The (010) surface plane of monoclinic NdRbK6Cs2P8 (space group Cm, monoclinic) was studied in ML-r2SCAN (remark: 4f levels left out), where its ionization potential (IP) equals 1.89 eV.
C10H10N2O3 (space group P-1) was studied in ML-r2SCAN+rVV10, where its effective hole mass equals 7.7 m_0.
Within ML-r2SCAN, amorphous Co73Ca20B7 oxide (remark: a learned potential made the glass) is found to have a DC dielectric constant of 12.9.
Within ML-r2SCAN+rVV10 with HSE06 band edges, monolayer SnS on NbN(100) (remark: this method failed a lab check) is found to have a φ_Bn of 0.53 eV.
The (110) surface of ZnS (space group F-43m) was studied in ML-RPBE, where its surface energy equals 0.36 J/m2.
amorphous B52Si25Zn23 oxide was studied in ML-r2SCAN+rVV10 (remark: a learned potential made the glass), where its elastic modulus equals 46.0 GPa.
Within ML-r2SCAN+rVV10 with HSE06 band edges, an orthorhombic Ni3B(011)/cubic InP(110) stack (remark: this method failed a lab check) is found to have a φ_Bn of 0.39 eV.
A B interstitial defect in monoclinic sodium platinum titanium oxide Na4Pt3TiO8 (space group C2/m, monoclinic) (in the growth that favours it most) was studied in ML-r2SCAN with HSE06 band edges (remark: further charges may be stable), where its formation energy ΔE_f with the Fermi level at the center of the bandgap equals 4.94 eV.
A Re substitutional on W in monoclinic zinc tungsten oxide Zn2WO4 (space group C2/c, monoclinic) was studied in ML-r2SCAN with HSE06 band edges (remark: further charges may be stable), where its acceptor level (0/-1) above E_v equals 0.82 eV.
trigonal bismuth selenoiodide (space group P3m1, trigonal) was studied in ML-HSE06, where its estimated band gap equals 1.72 eV.
a tetragonal ZrH2(101)/Pr2SiO5(100) (P2_1/c) stack was studied in ML-r2SCAN+rVV10 with HSE06 band edges (remark: this method failed a lab check; 4f levels left out), where its φ_Bn equals 1.91 eV.
ZnSe/Zn0.8125Mg0.1875Se on GaAs0.1875P0.8125(001) was studied in ML-HSE06 + spin-orbit coupling (remark: this method failed a lab check), where its valence band discontinuity ΔE_v (positive if higher in ZnSe) equals 0.14 eV.
trigonal ZnTiTeP2O11 (space group P-31c, trigonal) was studied in ML-r2SCAN+rVV10, where its average lattice thermal conductivity κ_L at room temperature without isotope scattering (Boltzmann transport equation, r2SCAN) equals 2.81 W/m·K.
Within ML-HSE06 + spin-orbit coupling, the interface of SiGe (Ge content 53.125%) with In0.125Al0.875P0.8125Sb0.1875, (001) orientation, at the in-plane lattice constant of Si0.96875Sn0.03125 (remark: this method failed a lab check) is found to have a valence band discontinuity ΔE_v (positive if higher in Si0.46875Ge0.53125) of 0.51 eV.
Sc3CoC4 on AlGaN2(10-10) was studied in ML-r2SCAN, where its interface energy equals 0.83 J/m2.
The (221) surface plane of cubic Nb-Pd-Pt compound Nb6PdPt (space group Pm-3, cubic) was studied in ML-RPBE, where its RPBE adsorption energy of H equals -0.86 eV.
a hexagonal NbB2(10-11)/cubic LiBr(100) stack was studied in ML-r2SCAN+rVV10 with HSE06 band edges (remark: this method failed a lab check), where its φ_Bn equals 2.90 eV.
FeGaS3 (space group Pnma) was studied in ML-r2SCAN, where its ε_s equals 12.0.
Within ML-r2SCAN+rVV10, orthorhombic In2Sb2Se3S3 (space group Pnma, orthorhombic) is found to have an E_f of -0.51 eV/atom.
Si4B30As4P (space group P-1) (at 300 K) was studied in ML-r2SCAN+rVV10, where its lattice contribution to thermal conductivity in the isotopically pure limit equals 75 W/m·K.
Within ML-r2SCAN+rVV10, melt-quenched amorphous Al0.46Si0.29Ca0.25O1.52 (remark: a learned potential made the glass) is found to have a formation energy per atom of -3.21 eV/atom.
Within an ML model of a dielectric-dependent hybrid + spin-orbit coupling, the interface of β-(Al0.375Ga0.625)2O3 with β-Al0.5In0.25Ga1.25O3, (−201) orientation, at the in-plane lattice constant of β-Ga2O3 (remark: this method failed a lab check) is found to have a valence band discontinuity ΔE_v (positive if higher in β-Al0.75Ga1.25O3) of -0.26 eV.
Within ML-r2SCAN, amorphous Fe58B24Al18 (remark: a learned potential made the glass) is found to have a formation energy per atom of -0.06 eV/atom.
Within ML-r2SCAN, the (001) surface plane of tetragonal Pt2Ru14Ir8V35Mg4 (space group P4mm, tetragonal) is found to have a work function Φ of 3.46 eV.